amorphous S37Sb24Te39 by ML-r²SCAN (remark: a learned potential made the glass) → ε(0) 29.9